Estimated by a model fitted to DFT

At the surrogate HSE06 hybrid DFT level, Mo on Zr's site next to Se on O's site in monoclinic ZrO2 (space group P21/c) shows a binding energy ($\mathrm{Mo_{Zr}}$ (q = +1) + $\mathrm{Se_{O}}$ (q = 0) → ($\mathrm{Mo_{Zr}}$-$\mathrm{Se_{O}}$) (q = +1), isolated defects minus complex) of 0.4 eV.

At the ML-HSE06 hybrid DFT level, the bismuth–silicon complex ($\mathrm{Bi_{C}}$–$\mathrm{Si_{C}}$) in 4H-carborundum (remark: shallow levels aren't counted) shows a transition level ε(+2/+1) measured from the VBM of 0.47 eV.

According to surrogate HSE06 hybrid DFT, the beryllium–niobium complex ($\mathrm{Be_{Mo}}$–$\mathrm{Nb_{Mo}}$) in 2H-moly disulfide (remark: shallow levels aren't counted) has a transition level ε(-2/-3) measured from the VBM of 1.12 eV.

According to surrogate HSE06 hybrid DFT, N on O's site next to a vacancy of O in monoclinic HfO2 (space group P21/c) (remark: shallow levels aren't counted) has a transition level ε(+6/+4) measured down from the CBM of 4.79 eV.